A fitted model's guesses for materials that may not exist (not simulated directly)

Task: estimate the ML-r²SCAN+rVV10 with HSE06 band edges result for the Ni(001)–sinoite-type Si2N2O(110) interface.
Answer: n-type Schottky barrier 4.16 eV

Q: What does ML-r²SCAN+rVV10 with HSE06 band edges give for the Pd(111)–X2 oxyorthosilicate-type Y2SiO5(−111) interface?
A: The n-type Schottky barrier is 3.69 eV.

Q: What does ML-r²SCAN+rVV10 with HSE06 band edges give for the Pt(111)–litharge-type SnO(001) interface?
A: The n-type Schottky barrier is -0.06 eV.

Task: estimate the ML-r²SCAN+rVV10 with HSE06 band edges result for Fe(110) on BN(110) (zinc blende structure).
Answer: n-type Schottky barrier 3.08 eV

Task: estimate the ML-r²SCAN+rVV10 with HSE06 band edges result for the Ag(111)–orthorhombic perovskite-type NaTaO3(120) interface.
Answer: n-type Schottky barrier 0.12 eV

Task: estimate the ML-r²SCAN+rVV10 with HSE06 band edges result for the Au(001)–rock salt-type NaF(001) interface.
Answer: n-type Schottky barrier 4.86 eV

Q: What does ML-r²SCAN+rVV10 with HSE06 band edges give for the RuAl(110)–scheelite-type SrMoO4(112) interface?
A: The n-type Schottky barrier is 0.99 eV.

Task: estimate the ML-r²SCAN+rVV10 with HSE06 band edges result for the La(111)–M′-fergusonite-type YTaO4(−111) interface.
Answer: n-type Schottky barrier 1.05 eV

Q: What does ML-r²SCAN+rVV10 with HSE06 band edges give for V(110) on BaO(001) (rock salt structure)?
A: The n-type Schottky barrier is -0.12 eV.

Task: estimate the ML-r²SCAN+rVV10 with HSE06 band edges result for the CoAl(110)–fluorite-type CaF2(110) interface.
Answer: n-type Schottky barrier 3.82 eV

Q: What does ML-r²SCAN+rVV10 with HSE06 band edges give for the Cd(0001)–fluorite-type BaF2(110) interface?
A: The n-type Schottky barrier is 3.46 eV.

Q: What does ML-r²SCAN+rVV10 with HSE06 band edges give for the Ru(0001)–orthorhombic perovskite-type YAlO3(100) interface?
A: The n-type Schottky barrier is 3.41 eV.

Task: estimate the ML-r²SCAN+rVV10 with HSE06 band edges result for the Ta(110)–monoclinic tungsten trioxide-type WO3(−101) interface.
Answer: n-type Schottky barrier -0.14 eV

Q: What does ML-r²SCAN+rVV10 with HSE06 band edges give for Ni(111) on LaGaO3(120) (orthorhombic perovskite structure)?
A: The n-type Schottky barrier is 2.49 eV.

Q: What does ML-r²SCAN+rVV10 with HSE06 band edges give for the Ru(0001)–zinc blende-type BAs(110) interface?
A: The n-type Schottky barrier is 1.46 eV.

Q: What does ML-r²SCAN+rVV10 with HSE06 band edges give for the Pd(111)–B-type pentoxide-type Nb2O5(110) interface?
A: The n-type Schottky barrier is 1.68 eV.

Q: What does ML-r²SCAN+rVV10 with HSE06 band edges give for the CuPd(110)–fluorite-type CeO2(110) interface?
A: The n-type Schottky barrier is 1.07 eV.

Task: estimate the ML-r²SCAN+rVV10 with HSE06 band edges result for the TiN(001)–scheelite-type LiYF4(112) interface.
Answer: n-type Schottky barrier 2.67 eV

Q: What does ML-r²SCAN+rVV10 with HSE06 band edges give for the Ni(001)–monazite-type LaPO4(001) interface?
A: The n-type Schottky barrier is 3.23 eV.

Q: What does ML-r²SCAN+rVV10 with HSE06 band edges give for the Zr(0001)–TiO2(110) (rutile type) interface?
A: The n-type Schottky barrier is 0.30 eV.

Task: estimate the ML-r²SCAN+rVV10 with HSE06 band edges result for the V(110)–bismite-type Bi2O3(010) interface.
Answer: n-type Schottky barrier 0.94 eV

Task: estimate the ML-r²SCAN+rVV10 with HSE06 band edges result for the CuZn(110)–rutile-type MgF2(110) interface.
Answer: n-type Schottky barrier 2.89 eV

Task: estimate the ML-r²SCAN+rVV10 with HSE06 band edges result for the Pd(001)–orthorhombic perovskite-type LaInO3(100) interface.
Answer: n-type Schottky barrier 2.00 eV

Task: estimate the ML-r²SCAN+rVV10 with HSE06 band edges result for the Ni(001)–Ga2O3(100) (β-gallia type) interface.
Answer: n-type Schottky barrier 0.48 eV

Q: What does ML-r²SCAN+rVV10 with HSE06 band edges give for Ba(110) on YAlO3(010) (orthorhombic perovskite structure)?
A: The n-type Schottky barrier is 2.85 eV.

Task: estimate the ML-r²SCAN+rVV10 with HSE06 band edges result for the Y(0001)–orthorhombic perovskite-type LaGaO3(120) interface.
Answer: n-type Schottky barrier 1.48 eV

Q: What does ML-r²SCAN+rVV10 with HSE06 band edges give for Tl(0001) on Ga2O3(010) (β-gallia structure)?
A: The n-type Schottky barrier is 1.15 eV.

Task: estimate the ML-r²SCAN+rVV10 with HSE06 band edges result for the Ni(111)–fluorite-type CdF2(110) interface.
Answer: n-type Schottky barrier 0.74 eV

Q: What does ML-r²SCAN+rVV10 with HSE06 band edges give for the Sb(0001)–spinel-type MgAl2O4(001) interface?
A: The n-type Schottky barrier is 3.76 eV.

Task: estimate the ML-r²SCAN+rVV10 with HSE06 band edges result for Pt(001) on C(110) (diamond structure).
Answer: n-type Schottky barrier 3.99 eV

Task: estimate the ML-r²SCAN+rVV10 with HSE06 band edges result for Ir(111) on TeO2(101) (paratellurite structure).
Answer: n-type Schottky barrier 2.00 eV

Task: estimate the ML-r²SCAN+rVV10 with HSE06 band edges result for the Pt(001)–TiO2-terminated cubic perovskite-type BaTiO3(001) interface.
Answer: n-type Schottky barrier 0.52 eV